Estimated by a model fitted to DFT

| crystal | theory | remark | work of separation W<sub>sep</sub> [J/m^2] |
|---|---|---|---|
| Imma BaAg2(121) on Fddd Sc2S3(001) | ML-r2SCAN+rVV10 | this method failed a lab check: work of separation | 0.98 |
| P6<sub>3</sub>/mmc Ru<sub>2</sub>B<sub>3</sub>(10-12)/P6<sub>3</sub>/mmc WSe<sub>2</sub>(0001) junction | ML-r2SCAN+rVV10 | this method failed a lab check: work of separation | 0.89 |
| Fm-3m TbAs(100) on I4/mmm K2MgH4(001) | ML-r2SCAN+rVV10 | this method failed a lab check: work of separation | 0.6 |
| I4<sub>1</sub>/a CaWO<sub>4</sub>(001)/Fm-3m BaSe(100) junction | ML-r2SCAN+rVV10 | - | 0.39 |
| P63/mcm Hf5Si3(10-10) on Cmc21 Sr2Nb2O7(010) | ML-r2SCAN+rVV10 | this method failed a lab check: work of separation | 2.67 |
| Fd-3m ScNi<sub>2</sub>(111)/I4/mmm NbPd<sub>3</sub>(112) junction | ML-r2SCAN+rVV10 | - | 4.22 |
| C2/m NbAs<sub>2</sub>(001)/Pm-3m SrHg(110) junction | ML-r2SCAN+rVV10 | - | 2.07 |
| P4/nmm CuMnAs(100)/R-3 BiI<sub>3</sub>(0001) junction | ML-r2SCAN+rVV10 | this method failed a lab check: work of separation | 0.75 |
| P4/mmm MnIr(112)/Fm-3m Ir(110) junction | ML-r2SCAN+rVV10 | - | 6.13 |
| P-3m1 SiTe2(10-10) on Fd-3m Si(111) | ML-r2SCAN+rVV10 | this method failed a lab check: work of separation | 1.77 |
| P3<sub>1</sub>21 AlPO<sub>4</sub>(10-10)/I4<sub>1</sub>22 CdAs<sub>2</sub>(110) junction | ML-r2SCAN+rVV10 | - | 0.64 |
| I4/mmm Pt2Si(112) on P63/mmc Ti2GaC(0001) | ML-r2SCAN+rVV10 | - | 4.79 |
| P6<sub>3</sub>/mmc Tm(0001)/Ibam Ti<sub>6</sub>Ge<sub>5</sub>(011) junction | ML-r2SCAN+rVV10 | - | 2.83 |
| P63/mmc ZrNi3(10-10) on F-43m GaAs(110) | ML-r2SCAN+rVV10 | this method failed a lab check: work of separation | 2.51 |
| P-3m1 Co<sub>2</sub>AlSi<sub>2</sub>(0001)/Fm-3m K<sub>2</sub>Te(111) junction | ML-r2SCAN+rVV10 | this method failed a lab check: work of separation | 0.46 |
| R-3c LaAlO3(11-20) on Pnma LaCrO3(100) | ML-r2SCAN+rVV10 | - | 3.58 |
| P6<sub>3</sub>/mmc PtSn(10-11)/P6<sub>3</sub>/mmc RhTe(10-11) junction | ML-r2SCAN+rVV10 | - | 2.71 |
| Pm-3n V<sub>3</sub>Ge(100)/R-3m KErS<sub>2</sub>(0001) junction | ML-r2SCAN+rVV10 | this method failed a lab check: work of separation | 0.39 |
| CuAu(101) on MoSi2(110) (molybdenum disilicide structure) | ML-r2SCAN+rVV10 | this method has passed no lab check, and failed one on pairs that react | 2.89 |
| P6<sub>3</sub>/mmc Nb<sub>4</sub>AlC<sub>3</sub>(0001)/Pm-3m NdHg(110) junction | ML-r2SCAN+rVV10 | - | 2.75 |
| Im-3m Cr(110)/Fm-3m ErAs(100) junction | ML-r2SCAN+rVV10 | - | 2.35 |
| Pm-3m PrCd(110)/Pmn2<sub>1</sub> WTe<sub>2</sub>(001) junction | ML-r2SCAN+rVV10 | - | 1.07 |
| RuAl(110) on NiSi(210) (MnP structure) | ML-r2SCAN+rVV10 | this method has passed no lab check, and failed one on pairs that react | 3.74 |
| P-3m1 SrMg2N2(10-11) on P42/nmc ZrO2(100) | ML-r2SCAN+rVV10 | - | 1.81 |
| P6<sub>3</sub>mc ZnO(10-10)/P6<sub>3</sub>mc AlN(0001)B junction | ML-r2SCAN+rVV10 | - | 3.27 |
| Im-3m Mo(100)/R-3m SrCN<sub>2</sub>(01-12) junction | ML-r2SCAN+rVV10 | this method failed a lab check: work of separation | 1.27 |
| Pnma Pd<sub>3</sub>B(001)/P6<sub>3</sub>/mmc Ti(0001) junction | ML-r2SCAN+rVV10 | - | 4.51 |
| Imma BaAg2(011) on I41/amd YSi2(101) | ML-r2SCAN+rVV10 | - | 1.3 |
| P-3m1 La<sub>2</sub>O<sub>3</sub>(01-11)/Fm-3m RbBr(110) junction | ML-r2SCAN+rVV10 | - | 0.52 |
| Pnma SrCaSn(100) on Pnma Sr2Si(100) | ML-r2SCAN+rVV10 | - | 1.47 |
| P-3m1 Ag<sub>2</sub>BaS<sub>2</sub>(0001)/Pnma Sb<sub>2</sub>S<sub>3</sub>(100) junction | ML-r2SCAN+rVV10 | - | 0.39 |
| P4/nmm CuMnAs(001)/Pa-3 CuS<sub>2</sub>(100) junction | ML-r2SCAN+rVV10 | - | 2.02 |